Machine-learning estimates, not calculations

formula; space group; case; theory; remark; result
rhombohedral LaAlO3; -; Fe_Al-Hf_Al pair; estimated HSE06; -; binding energy for all-neutral constituents 2.15 eV
monoclinic HfO2; P21/c; complex of copper at a hafnium site and a V_Hf vacancy; estimated HSE06; shallow levels aren't counted; ε(-1/-2) − E_V 1.96 eV